Properties predicted by machine learning for possibly hypothetical materials (not simulated directly).

With ML-r2SCAN+U, we obtain for USr₂F₈ in C2/m a formation energy from the elements of -3.92 eV atom⁻¹.
Calculations on RuPoF₆ in P3̄1m with ML-r2SCAN+rVV10 yield a formation energy from the elements of -1.88 eV atom⁻¹.